crystal; space group; theory; Debye sound velocity v_D [km s⁻¹]
Mg₃Ni₂RuGa₃; P-62m, no. 189; ML-r2SCAN; 3.15
Ce2HfSe; Pmn21; ML-r2SCAN; 2.30
KCdPO₄; Pna2₁, no. 33; ML-r2SCAN; 2.53
ScAlTe₃; Pnma, no. 62; ML-r2SCAN+rVV10; 1.97
Bi₂ZnS₆; P4₂/mnm, no. 136; ML-r2SCAN; 2.27
Ba₃LaIr₂O₉; P-3m1, no. 164; ML-r2SCAN; 3.06
C12H12Li3N8; P-1; ML-r2SCAN+rVV10; 2.61
Ti₆RhAl₂; P-62m, no. 189; ML-r2SCAN; 3.90
Ba₃Ca₁₂Y; I-43m, no. 217; ML-r2SCAN; 2.08
EuAgAl; P-62m, no. 189; ML-r2SCAN; 2.11
Ce₂Zn₆Si; R-3m, no. 166; ML-r2SCAN; 2.76
SrSn(BO₃)₂; R-3, no. 148; ML-r2SCAN; 3.85
CsPaSc₂As₂Te₂; R-3m, no. 166; ML-r2SCAN; 2.52
VMnCo₄Sb₂; R-3m, no. 166; ML-r2SCAN; 3.34
Na₃MgTl₄; I4/mmm, no. 139; ML-r2SCAN; 1.39
Sr₂Lu₄Al₂O₁₁; P2, no. 3; ML-r2SCAN; 3.53
Ni₄Rh₄W; C2/m, no. 12; ML-r2SCAN; 3.44
Mn2Ga4Ni3Ir3; I-4m2; ML-r2SCAN; 2.75
LaY₂Ag; P4/mmm, no. 123; ML-r2SCAN; 2.25
PtRhF₆; C2, no. 5; ML-r2SCAN; 2.18
CaYCuSbO₆; Pc, no. 7; ML-r2SCAN; 3.78
La₄VMo₅; P4/mmm, no. 123; ML-r2SCAN; 2.11
Na₅Ni₂O₄; P-1, no. 2; ML-r2SCAN; 3.09
TbPd₂PtB; P4mm, no. 99; ML-r2SCAN; 2.38
Sc₈Sn₅Sb; I-4, no. 82; ML-r2SCAN; 3.05
Ag3Ga3Ti3O14; P321; ML-r2SCAN; 3.40
(Si₂H₁₀N₂)Br₂; C2/m, no. 12; ML-r2SCAN+rVV10; 1.92
Pd₆AlSn; P4/mmm, no. 123; ML-r2SCAN; 2.45
Tl₂(BF₄)F; Cm, no. 8; ML-r2SCAN+rVV10; 1.207
CsHg(AsO₃)Cl₂; P6₃/mmc, no. 194; ML-r2SCAN; 1.62
Co₃Cu₃Ag₂; P4₂/mnm, no. 136; ML-r2SCAN; 2.55
La₃IrC₇; P2₁/m, no. 11; ML-r2SCAN; 3.03